Estimated by a model fitted to DFT

Compound & Symmetry & Case & Functional & Result \\
\hline
diamond cubic Si & Fd-3m & cobalt atom at an interstitial site next to an extra, interstitial iron atom & ML-HSE06 & complex binding energy for total charge +1 0.28 eV \\
hexagonal La2O3 & P-3m1 & S on the O site paired with a Li_i interstitial & surrogate HSE06 & binding energy, neutral complex from neutral partners 0.22 eV \\
monoclinic HfO2 & - & La_Hf-P_Hf pair & ML-HSE06 & binding energy when E_F lies at the host's own trapped hole's level 0.83 eV \\
zircon-type HfSiO4 & - & nearest-neighbour configuration of the Na_Hf substitutional defect and one Ag atom in place of a host Si atom & estimated HSE06 & binding energy (positive if they attract) (Ag_Si(-1) + Na_Hf(-1) → Ag_Si–Na_Hf(-2)) 1.05 eV \\
wurtzite ZnO & - & Cl at an O site next to a Nb_Zn substitution & ML-HSE06 & association energy for Cl_O(+1) + Nb_Zn(+3) → Cl_O–Nb_Zn(+4) -1.56 eV \\
β-Ga2O3 & - & nearest-neighbour configuration of one Mn atom in an interstitial position and the Ge_Ga substitutional defect & ML-predicted HSE06 & energy released by the reaction Ge_Ga(+1) + Mn_i(0) → Ge_Ga–Mn_i(+1) 0 eV \\
4H-SiC & - & Al_Si-Se_Si pair & surrogate HSE06 & binding energy (positive if they attract) (Al_Si(-1) + Se_Si(+2) → Al_Si–Se_Si(+1)) 0.95 eV \\
zinc-blende ZnSe & - & titanium replacing a zinc atom beside silicon on the selenium site & estimated HSE06 & binding energy (Fermi level at mid-gap) 1.68 eV \\
wurtzite AlN & P63mc & Sc on the Al site paired with a Sn atom occupying an Al site & surrogate HSE06 & Fermi-level-dependent binding energy at the conduction band's bottom 0.31 eV \\
diamond-cubic Ge & - & substitutional Zn on the Ge sublattice paired with Zn at a Ge site & ML-predicted HSE06 & binding energy (Fermi level at the valence band's top) -0.11 eV \\
ZrSiO4 & I41/amd & 1NN complex of the Ge-on-Si substitution with a single Nb atom replacing Zr & ML-HSE06 & binding energy (positive if they attract) (Ge_Si(0) + Nb_Zr(+1) → Ge_Si–Nb_Zr(+1)) 0.12 eV \\
SiGe, ordered as zinc blende (the real alloy is random) & - & F_Ge-Na_i complex & ML-estimated HSE06 & binding energy (positive if they attract) (between neutral defects) 1.6 eV \\
monoclinic ZrO2 & - & complex of Re on the Zr site and Zn on the Zr site & surrogate HSE06 & pair binding energy (Re_Zr(-1) + Zn_Zr(-2) → Re_Zr–Zn_Zr(-3)) -0.1 eV \\
quartz (silica) & P3_221, No. 154 & Sn-for-Si substitution neighboring a vanadium interstitial & surrogate DFT-HSE06 & binding energy (positive if they attract) (Sn_Si(-1) + vanadium_i(0) → Sn_Si–vanadium_i(-1)) 1.72 eV \\
θ-Al2O3 & - & nearest-neighbor pair of a Fe_Al substitution and a Fe_Al substitution & surrogate HSE06 & charge-conserving binding energy for Fe_Al(0) + Fe_Al(0) → Fe_Al–Fe_Al(0) 0.19 eV \\
β-Si3N4 & - & single Li atom replacing Si directly beside substitutional Sn on the Si site & ML-estimated HSE06 & neutral-state association energy 0.42 eV \\